* Mn2Co12Nb7 [P21/m]: ML-DFT (r2SCAN) shear modulus 83 GPa
* Mo2 Os1 Pt14 Ru1 Ta2 [No. 225], (331) facet: an ML model of the study of adsorption in HSE06+D4 (starting from r2SCAN's structures) adsorption energy of H by HSE06+D4 -0.92 eV
* Ba2 Mg1 Se3 [No. 62]: ML-r2SCAN+rVV10 predicted band gap 2.41 eV
* Bi1 K1 O6 Sr1 W1 [No. 134], Sb on the O site: ML-r2SCAN with HSE06 band edges (remark: further charges may be stable) transition level above valence band (0/-1) 1.58 eV
* Mg1 S4 Y2 [No. 227]: ML-DFT (r2SCAN) electronic permittivity 4.95
* Ga6 Ge1 Si2 Te3 [No. 65]: ML-r2SCAN+D4 shear modulus 30.3 GPa
* Mg7 Sn1 Te8 [No. 216], interstitial H: an ML model of the study of a defect (r2SCAN, against HSE06's band edges, with one trapped carrier's self-interaction removed) (remark: further charges may be stable) defect's formation energy in mid-gap, under the growth that favours it 1.10 eV
* a-Al81Pd4B15: ML-DFT (r2SCAN) (remark: a learned potential made the glass) formation energy 0.04 eV/atom